Values estimated by a neural network for materials that may not exist (not calculations):

At the ML-r²SCAN+rVV10 and r²SCAN level, Rb₁₀Se₂₇Sn₃SrTc₉ [P1̄] shows an effective LO phonon energy ħω_LO of 14 meV. According to ML-DFT (r2SCAN), triclinic dimagnesium diborate has an effective LO phonon energy ħω_LO of 84 meV.